# Approximate values from a learned model for known or invented materials (not first-principles results)

| crystal | space group | system | functional | remark | result |
|---|---|---|---|---|---|
| CoRuPS | Pmn2_1 | - | ML-r²SCAN | - | E_form -0.5 eV/atom |
| ErCo3PdAu(10-10) | P6/mmm | - | ML-r²SCAN | - | fluorine adsorption energy calculated with the r²SCAN functional -2.5 eV |
| Y2RuIn(101) | P4/mmm | - | ML-r²SCAN | - | surface energy γ 1.3 J/m^2 |
| NaZn2O(BO3) | P2_1/c | - | ML-r²SCAN | - | estimated VBM–CBM gap 3.0 eV |
| Tl(0001) on Mo5Si3(101) (W5Si3 structure) | - | - | ML-r2SCAN+rVV10 | this method failed a lab check | work of separation W_sep 1.7 J/m^2 |
| Ca(001)–Ti-ended PbTiO3(100) (tetragonal perovskite type) interface | - | - | ML-r2SCAN+rVV10 with HSE06 band edges | - | ΦBn 0.2 eV |
| film of cubic CdSe(110) on cubic MgS(100) | - | - | ML-r2SCAN+rVV10 | this method failed a lab check | work of separation W_sep 0.3 J/m^2 |
| TiTaPdCu | P4mm | - | ML-r²SCAN | - | bulk modulus B 180 GPa |
| trilithium borate | P2_1/c | indium-on-lithium substitution (InLi) | ML-HSE06 | further charges may be stable | (1+/0) level relative to the valence band maximum 4.2 eV |
| film of Mn3Ti on a-ZrO2 | - | - | ML-r²SCAN | a learned potential made the glass | rigid work of separation 3.7 J/m^2 |
| In2MoO6 | C2 | - | ML-r²SCAN | - | E_form -1.9 eV/atom |
| In7OsAs8S32 | C2 | - | ML-r²SCAN | - | estimated VBM–CBM gap 0.7 eV |
| Ag16Cu8SbP7S32 | I-4 | - | ML-HSE06 | - | estimated VBM–CBM gap 1.9 eV |
| titanium | P6_3/mmc | dilute Ni dopant | ML-r²SCAN | - | impurity solution energy relative to its pure element 0.3 eV |
| Gd3Pd4Zn4 | Immm | - | ML-r²SCAN | - | estimated VBM–CBM gap 0.0 eV |
| LaPb3O | P4/nmm | (102) surface | ML-r²SCAN | - | surface energy γ 0.4 J/m^2 |